Q: What does ML-r2SCAN+rVV10 give for Li2AcSbTe4 (space group P2/m)?
A: The formation energy per atom is -1.05 eV/atom.